# Machine-learning estimates for known or invented materials (not calculations)

Calculations on BaMgZnO3 [Cmcm] with ML-DFT (r2SCAN) yield an ε<sub>inf</sub> of 3.74. Calculations on Ba<sub>2</sub>TbRuO<sub>6</sub> [P2<sub>1</sub>/c] with ML-hybrid DFT (HSE06) yield an ε<sub>inf</sub> of 4.99.